Estimated by a model fitted to DFT

compound, theory, work of separation [J/m²]
I4/mcm Ir3Si(001) on Fm-3m ZrB12(100), ML-estimated r²SCAN+rVV10, 5.28